Estimates, from a fitted model

For each compound: ML-estimated formation enthalpy [eV/at.]; ML-estimated volume per atom V₀ [Å³]
BaUS4: -1.81, 25
Co₄Th: -0.19, 14.8
ZnUO₄: -2.77, 12.9
Pa2NiS6: -1.49, 21
UNiO4: -2.61, 12.1
ThPt₂: -1.21, 20
CaO₃Pu: -3.47, 14.3
UCr: 0.02, 17.0